{"formula": "cubic BaSrFeNbO6", "sg": "F-43m", "case": "(110) facet", "xc": "ML-DFT-r2SCAN", "ionization energy [eV]": 5.69}
{"formula": "a-SnO2–WO3–SiO2–Ga2O3 (48.7 mol% SnO2, 24.9 mol% WO3, 22.8 mol% SiO2, 3.6 mol% Ga2O3)", "xc": "ML-r2SCAN with HSE06's shift", "remark": "a learned potential made the glass; this method failed a lab check", "predicted Tauc-plot optical bandgap [eV]": 3.88}
{"formula": "tetragonal Al-Mo-Ru compound AlMoRu2", "sg": "P4/mmm", "xc": "ML-DFT-r2SCAN", "plasma frequency [eV]": 5.59}
{"formula": "orthorhombic Y-Zn-In compound YZn3In2", "sg": "Cmmm", "xc": "ML-DFT-r2SCAN", "shear modulus μ [GPa]": 35.6}
{"formula": "tetragonal MgHfV2O8 (magnesium hafnium vanadium oxide)", "sg": "I-4m2", "case": "point defect H_{i}", "xc": "ML-r2SCAN with HSE06 band edges", "remark": "further charges may be stable", "trap level Et − Ev (+/0) [eV]": 3.17}
{"formula": "film of Sb on F-terminated diamond(001)", "xc": "ML-r2SCAN with HSE06 band edges", "remark": "this method failed a lab check", "barrier height ΦBn [eV]": 1.39}
{"formula": "tetragonal Ca-Rh-Sn compound CaRhSn3", "sg": "I4mm", "xc": "ML-DFT-r2SCAN", "bulk elastic modulus [GPa]": 71}
{"formula": "cubic LaCrF6 (lanthanum chromium fluoride)", "sg": "Fm-3m", "xc": "ML-DFT-HSE06", "predicted bandgap [eV]": 5.90}
{"formula": "orthorhombic CaTaWO6 (calcium tantalum tungsten oxide)", "sg": "P21212", "xc": "ML-r2SCAN+U", "remark": "without LO-TO splitting", "highest Γ-point phonon frequency [cm^-1]": 883}
{"formula": "monoclinic Ba3Si6O12N2", "sg": "Cm", "xc": "ML-r2SCAN+rVV10, quasi-harmonic to first order", "r2SCAN-calculated average linear thermal expansivity at T = 300 K [ppm/°C]": 7.0}
{"formula": "a-Si0.5Al0.27Zr0.23O1.31N0.37", "xc": "ML-r2SCAN+rVV10", "remark": "a learned potential made the glass", "Young's modulus [GPa]": 123}
{"formula": "trigonal CsKUCl6 (cesium potassium uranium chloride)", "sg": "P-31c", "xc": "ML-r2SCAN+U+rVV10", "remark": "without LO-TO splitting", "highest Γ-point phonon frequency [cm^-1]": 295}
{"formula": "trigonal Ce2N2S", "sg": "P-3m1", "case": "(0001) facet, from the bulk band edges", "xc": "ML-DFT-HSE06", "ionization energy [eV]": 6.74}
{"formula": "TlPH2Te2", "sg": "C2/m", "xc": "ML-r2SCAN+rVV10", "valence-band hole effective mass [m0]": 0.61}
{"formula": "monoclinic magnesium metavanadate", "sg": "C2/m", "case": "point defect Dy_{Mg}, in the growth that favours it most", "xc": "ML-r2SCAN with HSE06 band edges", "remark": "further charges may be stable", "ΔHf (EF = E_VBM + Eg/2) [eV]": 0.20}
{"formula": "orthorhombic Zr-Nb-Pd compound Zr6NbPd5", "sg": "Immm", "xc": "ML-DFT-r2SCAN", "bulk elastic modulus [GPa]": 143}
{"formula": "CaZrTi2N4", "sg": "P2/m", "xc": "ML-DFT-HSE06", "predicted bandgap [eV]": 0.00}
{"formula": "cubic sodium bromide", "sg": "Fm-3m", "xc": "ML-DFT-r2SCAN", "shear modulus μ [GPa]": 13.6}
{"formula": "La4Co4TeSe3O6", "sg": "Pm", "case": "(12-1) surface, from the bulk band edges", "xc": "ML-DFT-HSE06", "ionization energy [eV]": 4.91}
{"formula": "CoGa3(001)/MgSiN2(010) stack", "xc": "ML-r2SCAN+rVV10 with HSE06 band edges", "remark": "this method failed a lab check", "barrier height ΦBn [eV]": 2.97}
{"formula": "Ta4ZnNi5Ir5Pd4", "sg": "C2/m", "xc": "ML-DFT-r2SCAN", "E_f [eV atom⁻¹]": -0.45}
{"formula": "cubic Tl2Hg3S4 (thallium mercury sulfide)", "sg": "P-43m", "case": "(100) facet", "xc": "ML-RPBE", "DFT-RPBE CO adsorption energy [eV]": 0.05}
{"formula": "monoclinic Cu5Te2Se2", "sg": "C2/m", "xc": "ML-DFT-r2SCAN", "room-temperature resistivity [μΩ cm]": 64}
{"formula": "orthorhombic La-Pd compound LaPd", "sg": "Cmcm", "xc": "ML-DFT-r2SCAN", "shear modulus μ [GPa]": 17.4}